formula; space group; method; (e_31,f²/ε)_max [GPa]
MgBeGe2Sb4; I-4; ML-r2SCAN; 0.01
RaLaAlO4; P212121; ML-r2SCAN; 0.15
Ni4TiHf2As4; I-42m; ML-r2SCAN; 0.14
CuSrPTe4; I-4; ML-r2SCAN+rVV10 and r2SCAN; 5.42
Ag3SBr; R3; ML-r2SCAN; 1.37
Tl2MnSiTe4; I-42m; ML-r2SCAN+rVV10 and PBEsol+U; 0.55
VNaRb2O4; Cmc2_1; ML-r2SCAN; 0.48
GaEr3S6; Cmc2_1; ML-r2SCAN; 0.37
RhN3O9; Cc; ML-r2SCAN; 0.46
Sc3FeO6; C2; ML-r2SCAN and HSE06; 0.07
ZnSe2O5; P2_13; ML-r2SCAN; 0.53
W2AlMnO8; Pc; ML-r2SCAN+U and HSE06; 2.26